Machine-learning estimates, not calculations

* β-Ga2O3, Ta_Ga substitutional defect adjacent to substitutional As on the Ga site: ML-estimated HSE06 charge-conserving binding energy for As_Ga(0) + Ta_Ga(0) → As_Ga–Ta_Ga(0) 0.3 eV
* cubic Y2O3 (Ia-3), Ca_Y-Cl_i pair: estimated HSE06 (remark: shallow levels aren't counted) transition level above valence band (0/-1) 2.38 eV
* cubic diamond (C), nearest-neighbor pair of substitutional Ge on the C sublattice and substitutional Cd on the C sublattice: ML-estimated HSE06 binding energy associated with Cd_C(-2) + Ge_C(0) → Cd_C–Ge_C(-2) -1.91 eV
* germanium, As replacing a Ge atom next to a Fe interstitial: ML-estimated HSE06 binding energy (positive if they attract) (As_Ge(+1) + Fe_i(+1) → As_Ge–Fe_i(+2)) -0.28 eV
* α-quartz SiO2, one Be atom in an interstitial position as a nearest neighbour of the Si monovacancy: surrogate HSE06 binding energy of the pair in charge state 0 5.81 eV
* 3C-SiC, nearest-neighbor pair of a V_C vacancy and Ag at a Si site: ML-HSE06 (remark: shallow levels aren't counted) 0/-1 level, VBM-referenced 1.41 eV
* wurtzite AlN, Mo at a site normally held by Al next to a vacant N site: estimated HSE06 (remark: shallow levels aren't counted) +4/+3 transition level relative to the CBM (downward) 5.16 eV
* sinoite (Si2N2O), B replacing a Si atom paired with Y at a Si site: surrogate HSE06 (remark: shallow levels aren't counted) -1/-2 ionization level above the VBM 2.66 eV
* zinc-blende InP, single O interstitial next to substitutional Zn on the In site: surrogate HSE06 charge-neutral pair binding energy 0.12 eV
* monoclinic HfO2, first-neighbour pair formed by W on the Hf sublattice and one K atom in an interstitial position: surrogate HSE06 association energy for W_Hf(+1) + K_i(+1) → W_Hf–K_i(+2) -0.02 eV
* HfZrO4 (Pc), substitutional Fe on the Hf sublattice next to interstitial Fe, an ordered alloy: ML-estimated HSE06 pair binding energy at total charge +3 1.03 eV
* monoclinic ZrO2 (P21/c), Ca_Zr-Na_i complex: estimated HSE06 binding energy (positive if they attract) (Fermi level at the host's own trapped hole's level) 0.33 eV
* wurtzite GaN, complex of a vacancy on the N site and interstitial F: surrogate HSE06 (remark: shallow levels aren't counted) ε(+2/0) − E_V 1.19 eV
* bixbyite In2O3, Mg_In-Y_In complex: ML-estimated HSE06 stabilization energy of the pair in Mg_In(+1) + Y_In(0) → Mg_In–Y_In(+1) 0.21 eV
* zinc-blende AlAs, one Si atom in place of a host Al atom with one N atom in an interstitial position as its nearest neighbour: estimated HSE06 (remark: shallow levels aren't counted) location of ε(+1/0) above the valence band edge 0.3 eV
* bulk 2H-WS2, Se_S substitution next to a vacant sulfur site: ML-estimated HSE06 binding energy (positive if they attract) (Se_S(0) + v_S(0) → Se_S–v_S(0)) 0.02 eV
* rhombohedral LaAlO3, Mn in place of one Al atom next to substitutional Sr on the La sublattice: estimated HSE06 reaction energy gain for Mn_Al(-2) + Sr_La(-1) → Mn_Al–Sr_La(-3) -0.23 eV
* diamond cubic Si (Fd-3m), Ge_Si substitution next to platinum substituting for silicon: estimated HSE06 (remark: shallow levels aren't counted) thermodynamic charge transition level (+2/+1) from the valence band 0.01 eV
* hafnon, HfSiO4, C_O-H_i complex: surrogate HSE06 stabilization energy of the pair in C_O(-2) + H_i(+1) → C_O–H_i(-1) 3.43 eV
* rock-salt MgO, N at a site normally held by O immediately neighbouring substitutional In on the Mg site: surrogate HSE06 binding energy (positive if they attract) (Fermi level at the conduction band's bottom) 0.56 eV
* rutile GeO2, nearest-neighbor pair of a P atom occupying an O site and a Mo_Ge substitution: surrogate HSE06 (remark: shallow levels aren't counted) transition level above valence band (+5/+3) 0.66 eV
* fluorite CeO2, B occupying one Ce site in the first coordination shell of Na at an interstitial site: ML-HSE06 (remark: shallow levels aren't counted) transition level below conduction band (0/-1) 0.37 eV
* zinc-blende GaSb (F-43m), complex of a P atom occupying a Sb site and Te at a Sb site: ML-predicted HSE06 fixed-charge binding energy for P_Sb(0) + Te_Sb(+1) → P_Sb–Te_Sb(+1) 0.05 eV
* tetragonal SrTiO3 (I4/mcm), complex of interstitial Cl and a single Li atom replacing Sr at nearest-neighbour separation: estimated HSE06 neutral binding energy 1.99 eV
* rutile SnO2 (P42/mnm), nearest-neighbor pair of silicon in place of one tin atom and a gallium atom occupying a tin site: ML-HSE06 binding energy when E_F lies at the valence band's top 0.28 eV
* h-BN, W substituting for B paired with a Fe_i interstitial: ML-estimated HSE06 (remark: shallow levels aren't counted) transition level above valence band (+2/+1) 1.57 eV
* zinc-blende GaAs, W_Ga–V_Ga complex in the -2 charge state: ML-predicted r2SCAN migration barrier 2.23 eV
* zinc-blende ZnSe (F-43m), Ti occupying one Zn site adjacent to Cl on the Se sublattice: ML-estimated HSE06 (remark: shallow levels aren't counted) E(+3/+2) − E_VBM 0.35 eV
* zircon, ZrSiO4, first-neighbour pair formed by K at a site normally held by Zr and a vacancy on the Zr sublattice: ML-predicted HSE06 charge-conserving binding energy for K_Zr(-1) + v_Zr(0) → K_Zr–v_Zr(-1) 2.3 eV
* β-Si3N4, Ga substituting for N and Sn substituting for Si side by side: ML-predicted HSE06 energy gain upon Ga_N(0) + Sn_Si(-2) → Ga_N–Sn_Si(-2) 1.45 eV
* zinc-blende CdTe, bromine at a tellurium site next to an extra, interstitial sodium atom: ML-HSE06 pair binding energy (Br_Te(+1) + Na_i(+1) + 2 e⁻ → Br_Te–Na_i(0)) -0.02 eV
* hexagonal La2O3 (P-3m1), Mn_La-Si_La pair: surrogate HSE06 binding energy of the complex formed via Mn_La(-2) + Si_La(+1) → Mn_La–Si_La(-1) 0.57 eV